Machine-learning estimates, not calculations

Formula  Space group  Case  Theory  Remark  Result
wurtzite AlN  P63mc  interstitial N next to the Al monovacancy  estimated HSE06  shallow levels aren't counted  position of the +2/+1 level above the VBM 1.03 eV
sphalerite ZnSe  -  first-neighbour pair formed by one Ni atom in an interstitial position and Ge on the Zn sublattice  surrogate HSE06  shallow levels aren't counted  transition level above valence band (+2/0) 1.32 eV
quartz-type GeO2  -  Mn at a Ge site beside Be replacing a Ge atom  estimated HSE06  shallow levels aren't counted  transition level above valence band (0/-1) 2.24 eV
HfO2  Pca21  complex of a Lu_Hf substitution and Ta on the Hf site  ML-predicted HSE06  shallow levels aren't counted  -5/-6 ionization level above the VBM 5.83 eV
cubic Sc2O3  -  single N interstitial with the Na_i defect as its nearest neighbour  ML-predicted HSE06  shallow levels aren't counted  E(0/-1) − E_VBM 3.95 eV
alpha-quartz SiO2  P3221  Ge on Si's site next to P on Si's site  surrogate HSE06  shallow levels aren't counted  ε(+1/-1) referenced to the valence band edge 5.52 eV
3C-SiC  -  complex of a Sn atom occupying a Si site and a vacant Si site  ML-estimated HSE06  shallow levels aren't counted  transition level above valence band (+1/0) 0.12 eV
C  Fd-3m  complex of Mg at a C site and a K interstitial  surrogate HSE06  shallow levels aren't counted  location of ε(0/-1) above the valence band edge 2.42 eV